Output of a DFT surrogate for real and hypothetical materials (not calculations)

Within ML-HSE06 hybrid DFT, a Li_Zn center in CZGS (space group I-42m) (remark: further charges may be stable) is found to have a (0/-) charge transition level below the CBM of 1.56 eV. Within ML-r2SCAN with HSE06 band edges, a V_Ir center in IrSbSe (space group Pbca) (remark: further charges may be stable) is found to have a (0/-) charge transition level below the CBM of 0.97 eV. Within ML-r2SCAN+rVV10 with HSE06 band edges, Fe on In's site in Cu2In2Te3S (space group C2) (remark: further charges may be stable) is found to have a (0/-) charge transition level below the CBM of 0.71 eV. N on Te's site in CdTe (space group P63mc) was studied in ML-HSE06 hybrid DFT (remark: further charges may be stable), where its (0/-) charge transition level below the CBM equals 1.53 eV. A Ca_Sn center in Sn2AlBSe4 (space group I-4) was studied in ML-r2SCAN with HSE06 band edges (remark: further charges may be stable), where its (0/-) charge transition level below the CBM equals 0.08 eV. Interstitial Zr in BaZr2MoS3O5 (space group I-4) was studied in ML-r2SCAN with HSE06 band edges (remark: further charges may be stable), where its (0/-) charge transition level below the CBM equals 0.23 eV. Interstitial Ta in TmTaO4 (space group C2/c) was studied in ML-HSE06 hybrid DFT (remark: further charges may be stable; 4f levels left out), where its (0/-) charge transition level below the CBM equals 1.05 eV. Within ML-r2SCAN+rVV10 with HSE06 band edges, a S_P center in elemental phosphorus (space group Cmce) (remark: further charges may be stable) is found to have a (0/-) charge transition level below the CBM of 0.19 eV.